Machine-learning estimates for known or invented materials:

- Ga9Cu4Pt2Rh6Br3 (P-31m, #162): ML-r2SCAN plasma frequency 3.22 eV
- AgTa3Se6 (Cmc2_1, #36): ML-r2SCAN plasma frequency 1.77 eV